Estimates, from a fitted model

For each compound: ML-estimated direct energy gap [electron volts]; ML-estimated dielectric constant; ML-estimated band-gap energy [electron volts]
ordered SnTe₀.₅Se₀.₅ 0.45 51 0.42
MgAg₂S₂ 2.0 15.5 1.94
Si₀.₉Ga₀.₁ 1.3 13.3 0.98